1. Hf2N2O (space group P-3m1): ML-DFT (r2SCAN) energy offset of the second conduction band from the first 1.94 eV
2. Mg2CdTeS2 (space group Cm, #8): ML-DFT (r2SCAN) energy offset of the second conduction band from the first 1.23 eV
3. pyrochlore Nd2Sn2O7: ML-DFT (r2SCAN) energy offset of the second conduction band from the first 1.63 eV
4. calcium titanium oxide (CaTiO3) (space group Cmc2_1, #36): ML-DFT (r2SCAN) energy offset of the second conduction band from the first 0.04 eV
5. CsTiVF6 (space group Imma): ML-DFT (r2SCAN) energy offset of the second conduction band from the first 0.04 eV
6. Rb3Tl3SnO8 (space group P21): ML-DFT (r2SCAN) energy offset of the second conduction band from the first 1.72 eV
7. In3Si4Ge2B3N14 (space group R32, #155): ML-DFT (r2SCAN) energy offset of the second conduction band from the first 1.32 eV
8. actinium tantalum fluoride (AcTaF8) (space group P2_1/m, #11): ML-DFT (r2SCAN) energy offset of the second conduction band from the first 0.01 eV
9. K2B4O7 (space group P-1, #2): ML-DFT (r2SCAN) energy offset of the second conduction band from the first 1.13 eV
10. lead mercury bromide (PbHgBr2) (space group Pc, #7): ML-r2SCAN+rVV10 energy offset of the second conduction band from the first 0.58 eV
11. Rb2K2BeP2 (space group R-3m): ML-r2SCAN+rVV10 energy offset of the second conduction band from the first 1.76 eV
12. LiPdBr3 (space group P-1): ML-r2SCAN+rVV10 energy offset of the second conduction band from the first 1.33 eV
13. As2OF2 (space group P-1, #2): ML-r2SCAN+rVV10 energy offset of the second conduction band from the first 0.43 eV
14. Sc2(CN2)3 (space group R32, #155): ML-DFT (r2SCAN) energy offset of the second conduction band from the first 0.06 eV
15. Sn9H14ClN3O3 (space group P2_1, #4): ML-r2SCAN+rVV10 energy offset of the second conduction band from the first 0.02 eV
16. C14H8Br2O2 (space group P21212): ML-DFT (r2SCAN) energy offset of the second conduction band from the first 0.00 eV
17. cesium lanthanum yttrium selenide (Cs3LaY2Se6) (space group C2/m, #12): ML-r2SCAN+rVV10 energy offset of the second conduction band from the first 0.28 eV
18. Cu3NbTe2S2 (space group Cmm2, #35): ML-DFT (r2SCAN) energy offset of the second conduction band from the first 0.36 eV
19. silver zinc indium sulfide (AgZn2InS4) (space group I-42m, #121): ML-r2SCAN+rVV10 energy offset of the second conduction band from the first 1.73 eV
20. nickel aluminum selenide (NiAl2Se4) (space group P-3m1, #164): ML-r2SCAN+rVV10 energy offset of the second conduction band from the first 0.03 eV
21. thallium lithium molybdenum oxide (TlLiMoO4) (space group Pna2_1, #33): ML-DFT (r2SCAN) energy offset of the second conduction band from the first 0.00 eV
22. Ba32OTe31 (space group R3m, #160): ML-r2SCAN+rVV10 energy offset of the second conduction band from the first 0.04 eV
23. rubidium radium rhodium fluoride (RbRaRhF6) (space group P3m1, #156): ML-DFT (r2SCAN) energy offset of the second conduction band from the first 0.04 eV
24. calcium tin telluride (Ca3SnTe4) (space group Pbcn, #60): ML-DFT (r2SCAN) energy offset of the second conduction band from the first 0.05 eV